Zr2V3Co intermetallic (space group R-3m) by ML-r2SCAN meta-GGA -> plasma frequency 3.08 eV